# Surrogate-model predictions for materials that may not exist

Crystal  Symmetry  Method  Bulk modulus B0 [GPa]
Sc-Ag compound ScAg  Pm-3m, no. 221  ML-DFT (r2SCAN)  89